At the ML-DFT-r2SCAN level, 58.5Ta$_{2}$O$_{5}$·30.2Al$_{2}$O$_{3}$·11.3MgO glass (remark: a learned potential made the glass) shows a predicted gap with tail states of 3.7 eV. At the ML-DFT-r2SCAN level, 49.2Y$_{2}$O$_{3}$·43.8SiO$_{2}$·7Al$_{2}$O$_{3}$ glass (remark: a learned potential made the glass) shows a predicted gap with tail states of 4.4 eV. According to ML-r2SCAN+D3, Si$_{66}$As$_{34}$ glass (remark: a learned potential made the glass) has a predicted gap without tail states of 1.7 eV. At the ML-r2SCAN+D3 level, Ga$_{8}$Se$_{92}$ glass (remark: a learned potential made the glass) shows a predicted gap without tail states of 1.4 eV.